Approximate values: calculated results with some random noise added.

With the approximate hybrid DFT (HSE06) functional, the metastable Ec − ε(+1/0) for S on O's site in beta-Ga2O3 (C2/m) works out to about 2.96 eV.
Turning to V_{Al}-mediated Mg_{Al} diffusion in AlAs (q = -4) (remark: The guest and the vacancy have formal charges of one sign, so they may repel, and be kept together only by the definition; In r2SCAN a form with the empty site further from the guest, or the host further rearranged, lies up to 0.3 eV below the lowest compact form; The r2SCAN search in 216 sites also met a path whose top is at only about 1.5 eV), the approximate hybrid DFT (HSE06) energy of the highest-lying transition state in which the impurity atom moves amounts to 0.9 eV.
In the approximate hybrid DFT (HSE06) description of Mg_{Al}-V_{O} in alpha-Al2O3 (R-3c, no. 167), the E_bind (neutral defects, energy cost of separating the pair) is 4.08 eV.
With the approximate HSE06 + SOC functional, the conduction band offset (InP relative to In0.9375Ga0.0625As0.625P0.375) for the interface of In0.9375Ga0.0625As0.625P0.375 with InP on InP(001) works out to 0.62 eV.
Next is Ge_{La}-V_{La} in hexagonal La2O3 (P-3m1, no. 164) (remark: the host may rearrange around Ge_La–v_La(0); Ge_La–v_La can rearrange into a lower defect), where approximate PBE0 puts the ε(0/-2) − Ev at 2.40 eV.
The impurity transfer energy from bulk GaAs to bulk Al0.25Ga0.75As for N substituting for As at the Al0.25Ga0.75As/GaAs(001) heterointerface (2D concentration of 1.56×10¹⁴ atoms per cm²), according to approximate DFT (r2SCAN), is -0.3 eV.
Going by approximate DFT (r2SCAN), the migration energy (Em) for three-dimensional transport for F_{i} diffusion in hcp Co should be about 0.21 eV.
[approximate r2SCAN with HSE06 band edges] The n-SBH for the CdSe(000-1)/AuGa interface (remark: this method failed its lab check) is -0.3 eV.
In the approximate DFT (r2SCAN) description of Br migration by the interstitial mechanism in TiO2 (P42/mnm, rutile, charge -1) (remark: In r2SCAN another form that isn't compact lies up to 0.2 eV below the one that the barrier counts from; The lowest form's or the saddle's largest moves, in the smaller cell and then in HSE06, add up to over 0.8 Å, so HSE06's value is less sure), the migration energy (Em) for three-dimensional transport is about 1.30 eV.
Within approximate DFT (r2SCAN), the segregation energy from bulk Al0.25Ga0.75N for substitutional Sn on the Al or Ga site at the Al0.25Ga0.75N/GaN(0001) heterointerface (2D concentration of 0.95×10¹⁴ atoms per cm²) comes to -0.1 eV.
The energy for Si-site substitution in the third atomic layer of Si with respect to the main interfacial site for C replacing Ge or Si at the interface between Si0.75Ge0.25 and the Si(001) substrate (2D concentration of 1.69×10¹⁴ atoms per cm²) (remark: the alloy is an ordered stand-in), according to approximate DFT (r2SCAN), is about 0.03 eV.
